Task: estimate the ML-r2SCAN+rVV10 result for a bilayer of AgMnP2Se6 (remark: this method failed a lab check).
Answer: work of adhesion (Wad) 0.274 J/m^2